Estimates, from a fitted model

Columns: ML-estimated volume per atom [Å³]; ML-estimated elastic modulus E [gigapascals]; ML-estimated thermal conductivity [W/(m K)]
InC₂SCl₃F₆ | 19.40, 12, 1.0
Mn4N0.96C0.04 | 11.54, 220, 12
Rb₃Te₂I₉ | 43.9, 16, 0.40
Ho-Ga-Ir compound HoGaIr₂ | 16.87, 160, 19
Ba₈Nb₄Pd₃O₂₄ (barium niobium palladium oxide) | 13.78, 190, 2.5
Zn₁₄Bi₃H₆C₃S₃ | 16.62, 65, 2.1
GaSn3PH12 | 14.65, 19, 1.6
Cr₂SbH₁₀I₄ClO₂ | 18.74, 15, 1.2
V₂Co₂CuF₁₅ (vanadium cobalt copper fluoride) | 12.74, 45, 1.9
NaSbSi₂N₂I₂F₆ | 20.8, 23, 0.9
SbTeS₂F₆ | 19.40, 21, 0.9
Sr₉Sc₈O₂₄ (strontium scandium oxide) | 14.14, 150, 3.6
PrAgSi₂ (praseodymium silver silicide) | 19.79, 130, 19
Ni₀.₉AsPd₀.₁ | 14.40, 140, 18
Rb3Ta2PSe11 | 29.5, 23, 0.62
Lu2Cd0.85Ba0.15S4 | 24.1, 71, 2.3
MgTl₃SbBr₈ | 32.0, 23, 0.28
Ba-Hf compound Ba₂Hf | 44.4, 22, 3.8
La₁.₉Lu₀.₁Ti₃CuO₁₀ | 11.79, 190, 1.9
WMo₂O₆ (tungsten molybdenum oxide) | 10.98, 260, 13
CsIn₅S₈ (cesium indium sulfide) | 24.5, 53, 1.3
ZrNi2H2 | 9.13, 140, 29
Ba₂ScWO₆ (barium scandium tungsten oxide) | 13.67, 220, 4.3
H₄PSe₃IrC | 16.18, 28, 1.9
TlPrF₄ (thallium praseodymium fluoride) | 17.13, 59, 1.2
InSnC | 20.2, 90, 17
La-Ga compound LaGa₃ | 21.6, 100, 22
ZrNbCl₆ (zirconium niobium chloride) | 26.2, 26, 1.5
Ag₂In₉Se₁₁ (silver indium selenide) | 26.9, 42, 1.0
Ba2Te3As4O18 | 15.23, 67, 1.6
NiH₄C₆Mn₂Cl₂ | 12.87, 41, 3.3
C₂NS₂F₃ [P2₁2₁2₁] | 15.96, 10, 1.8